formula	space group	functional	result
BaPtIrCr	R3m	ML-DFT-r2SCAN	ωp 3.2 eV
Y2TaGa3Si2Pt7	Pmma	ML-DFT-r2SCAN	ωp 3.0 eV
LaPt3Si	P4mm	ML-DFT-r2SCAN	ωp 4.6 eV
Y3GeC2	P6_3/mmc	ML-DFT-r2SCAN	ωp 3.7 eV
SrBaPt4	Immm	ML-DFT-r2SCAN	ωp 3.3 eV
HfZr2Mn12AlSi3Pt4	I-4m2	ML-DFT-r2SCAN	ωp 1.7 eV
Ba6InCu6O14	Immm	ML-r2SCAN+U	ωp 1.6 eV
Y4CS2	C2/m	ML-DFT-r2SCAN	ωp 2.6 eV
Chevrel-phase NdMo6Se8	-	ML-r2SCAN+rVV10, from the Fermi surface	average plasma frequency ωp 1.3 eV
TiAg2In3	P6/mmm	ML-DFT-r2SCAN	ωp 3.6 eV
LaCaRu2Zn	R-3m	ML-DFT-r2SCAN	ωp 3.3 eV
MgIrGe	Pnma	ML-DFT-r2SCAN	ωp 4.2 eV
Nb2CoAs	P2_1/m	ML-DFT-r2SCAN	ωp 2.7 eV
In4GeSb4	I-42m	ML-r2SCAN+rVV10	ωp 1.2 eV
NiSr2Zn8	Immm	ML-DFT-r2SCAN	ωp 4.4 eV
Zr2VC2	C2/m	ML-DFT-r2SCAN	ωp 3.0 eV